orthorhombic CuBa3As2O9 [No. 36] by ML-r2SCAN shifted to the HSE06 gap -> threshold energy for direct absorption of 1 per micrometer 3.80 eV
RuCr2S4 [P-1] by ML-r2SCAN shifted to the HSE06 gap -> threshold energy for direct absorption of 1 per micrometer 1.25 eV